P63mc CdSe(10-10) on P63/mmc AgAlO2(10-10) was studied in ML-r²SCAN+rVV10 (remark: this method failed a lab check), where its work of separation (WoS) equals 0.57 J/m2.
Within ML-r²SCAN+rVV10, the platinum (111)/yttrium dititanate (110) interface (remark: this method failed a lab check) is found to have a work of separation (WoS) of 1.00 J/m2.
a-ZnWGaOx (Zn:W:Ga = 76:14:10) was studied in ML-r²SCAN+rVV10 (remark: a learned potential made the glass), where its E equals 79 GPa.
Within ML-r2SCAN meta-GGA, ScRu on an AlGaN2 (000-1) substrate is found to have a specific interfacial energy of 0.77 J/m2.